A fitted model's guesses for possibly hypothetical materials (not first-principles results).

formula; space group; system; method; remark; trap level Et − Ev (1+/0) [eV]
monoclinic La2O2Se; #12; La vacancy; ML-HSE; further charges may be stable; 0.60
cubic Si; #227; H at an interstitial site; ML-r2SCAN with HSE06 band edges; further charges may be stable; 0.76
triclinic ordered In0.25Ga1.75O3; #2; H at an interstitial site; ML-DD-RSH-CAM; further charges may be stable; 5.39
tetragonal Mg2P8Si2Zn; #82; Al-for-Mg substitution; ML-HSE; further charges may be stable; 1.96
orthorhombic B2BaTe4; #66; B vacancy; ML-HSE; further charges may be stable; 0.51
orthorhombic GaNO2Zn2; #36; Ni-for-Zn substitution; ML-HSE; further charges may be stable; 0.72
monoclinic HfMo2O8; #15; Nb-for-Hf substitution; ML-r2SCAN with HSE06 band edges; further charges may be stable; 3.43
orthorhombic K3LuO9Si3; #31; N-for-O substitution; ML-HSE; further charges may be stable; 0.55